Values estimated by a neural network for materials that may not exist (not calculations):

We ran ML-DFT (r2SCAN) on ScMnAl2Ni2 (P-43m) and found that its cohesive energy Ec including the spin-orbit interaction is 4.39 eV atom⁻¹.
When orthorhombic Ag7Al2GaSn2 (Cmmm) is calculated with ML-DFT (r2SCAN), the cohesive energy Ec including the spin-orbit interaction is 2.97 eV atom⁻¹.
We ran ML-DFT (r2SCAN) on rhombohedral BaGa6Co3IrAu (R3m) and found that its cohesive energy Ec including the spin-orbit interaction is 3.80 eV atom⁻¹.
We ran ML-DFT (r2SCAN) on tetragonal Hf3VIr12 (P4/mmm) and found that its cohesive energy Ec including the spin-orbit interaction is 7.01 eV atom⁻¹.
We ran ML-DFT (r2SCAN) on tetragonal La2Ni4AgGe3 (P-4m2) and found that its cohesive energy Ec including the spin-orbit interaction is 4.55 eV atom⁻¹.
When cubic SrCaZn2 (Fm-3m) is calculated with ML-DFT (r2SCAN), the cohesive energy Ec including the spin-orbit interaction is 1.91 eV atom⁻¹.
We ran ML-DFT (r2SCAN) on Sc2Be2Se (P-6m2) and found that its cohesive energy Ec including the spin-orbit interaction is 4.28 eV atom⁻¹.
We ran ML-DFT (r2SCAN) on monoclinic VCoMo (C2/m) and found that its cohesive energy Ec including the spin-orbit interaction is 5.01 eV atom⁻¹.
When monoclinic LuHf4In6Fe9B2 (C2/m) is calculated with ML-DFT (r2SCAN), the cohesive energy Ec including the spin-orbit interaction is 4.52 eV atom⁻¹.
When Bi3InTe4 (R-3m) is calculated with ML-r2SCAN+rVV10, the cohesive energy Ec including the spin-orbit interaction is 2.36 eV atom⁻¹.
When RbSrBiBr6 (P-31c) is calculated with ML-r2SCAN+rVV10, the cohesive energy Ec including the spin-orbit interaction is 2.96 eV atom⁻¹.
We ran ML-DFT (r2SCAN) on MgFeCuAs2 (P3m1) and found that its cohesive energy Ec including the spin-orbit interaction is 3.44 eV atom⁻¹.